# Output of a DFT surrogate

1. InHf3N5 (100) surface [No. 2]: ML-r2SCAN ionization energy 4.7 eV
2. Co3O4(OH)2 (001) surface [No. 62]: ML-r2SCAN+rVV10 ionization energy 5.4 eV